Estimates, from a fitted model

Columns: ML-estimated bandgap [eV]; ML-estimated thermal conductivity [W/(m K)]
NaZn2BCl2O3 is 6.17 2.56
Li3TaClO4 is 5.43 2.04
Ag1.75Bi0.115InSb5.635Se11 is 0.90 0.53
K2CeP2 [P-3m1] is 1.14 2.22
SrV0.9Gd0.1O3 is 0.97 2.99
Mg6Si3Br3N7 is 4.64 4.58
Ba2CoO6Sb is 1.74 2.93
W0.2N0.8 is 1.93 24.3